Properties predicted by machine learning for known or invented materials (not first-principles results):

Crystal  Space group  System  Functional  Remark  Result
Dy2 Mg1 Se4  Pnma  Dy on the Mg site, in the growth that favours it most  ML-r²SCAN with HSE06 band edges  further charges may be stable  defect formation energy at mid-gap 0.15 eV
MgSnAs2  I-42d  -  ML-HSEsol  without LO-TO splitting  highest Γ-point phonon frequency 295 cm⁻¹
Cu1 In1 Mg1 Te3  C222$_{1}$  -  ML-r²SCAN+rVV10  -  effective mass of a hole (m*$_{h}$) 0.72 m0
rhombohedral LiTaO$_{3}$(11$\bar{2}$0)/cubic YH$_{2}$(111)  -  -  ML-r²SCAN+rVV10  this method failed a lab check  interface separation energy 1.85 J/m²
Al0.0625Ga0.9375As/In0.75Ga0.25As0.3125P0.6875 on GaAs(001)  -  -  ML-HSE06 + SOC  this method failed a lab check  valence band offset E$_{v}$(first layer) − E$_{v}$(second layer) 0.10 eV
amorphous SiO2/HfO2 with an oxide layer of 75% Dy and 25% Te  -  -  ML-r²SCAN  a learned potential made the glass; this method failed a lab check; the HfO2 is largely crystalline  ΔV$_{T}$ -0.418 V
Hg1 Mg2 Te3  Cc  -  ML-r²SCAN  -  isotopically pure average lattice thermal conductivity at 300 K (r2SCAN, BTE) 1.30 W/m-K
Ag2 Cd1 S4 Ti1  Pmn2$_{1}$  interstitial Ag diffusion, ion charge: 1, path: the easiest  ML-HSE06 on a learned potential's paths  -  E$_{m}$ 0.14 eV
Bi1 I3  R$\bar{3}$  Si dopant on a Bi site  ML-DD-RSH-CAM  further charges may be stable  (0/-) CTL above the VBM 1.96 eV
BaSn0.75Ge0.25O3/SrHf0.5Ge0.5O3 on LaScO3(001)  -  -  an ML model of a dielectric-dependent hybrid + SOC  this method failed a lab check  valence band offset E$_{v}$(first layer) − E$_{v}$(second layer) -0.02 eV
Cr(110)–1L phosphorene interface  -  -  ML-r²SCAN+rVV10 with HSE06 band edges  this method failed a lab check  n-type SBH 0.63 eV
Co(10$\bar{1}$0)–1L BiOCl interface  -  -  ML-r²SCAN+rVV10  -  work of adhesion W$_{adh}$ for rigid separation 0.54 J/m²
cubic LaRu$_{2}$(110)/orthorhombic InGaN$_{2}$(100) [wurtzite (11-20)] interface, coincidence cell 2  -  -  ML-r²SCAN+rVV10 with HSE06 band edges  this method failed a lab check  n-type SBH 0.02 eV
Ag5 La6 Pt1  Cmmm  -  ML-r²SCAN  -  free-carrier plasma frequency 3.84 eV
Fe1 Ir1 Mn2  C2/m  (001) face  ML-r²SCAN  -  work function Φ 4.32 eV
Hf6NiAlAs  P-6  (10-10) surface  ML-r²SCAN  -  E$_{surf}$ 1.97 J/m²